crystal	functional	remark	Young's modulus [GPa]
amorphous Zn52Sn24Ga24 oxide	ML-r2SCAN+rVV10	a learned potential made the glass	109
amorphous antimony-tellurium-selenium (24 at.% Sb, 41 at.% Te and 35 at.% Se)	ML-r2SCAN+rVV10	a learned potential made the glass	20
a-Si$_{25.8}$Y$_{6.2}$Ge$_{2.4}$O$_{65.6}$	ML-r2SCAN+rVV10	a learned potential made the glass	69
a-Ga$_{27.2}$In$_{7.7}$Zn$_{3.3}$Al$_{2.4}$O$_{59.3}$	ML-r2SCAN+rVV10	a learned potential made the glass	114
a-Si$_{24.7}$Ti$_{8.7}$O$_{66.7}$	ML-r2SCAN+rVV10	a learned potential made the glass	63
amorphous Si25Zn12Hf63	ML-r2SCAN+rVV10	a learned potential made the glass	131
amorphous tin-tellurium-sulfur (23 at.% Sn, 51 at.% Te and 26 at.% S)	ML-r2SCAN+rVV10	a learned potential made the glass	23
amorphous Sn63W24Ga13 oxide	ML-r2SCAN+rVV10	a learned potential made the glass	98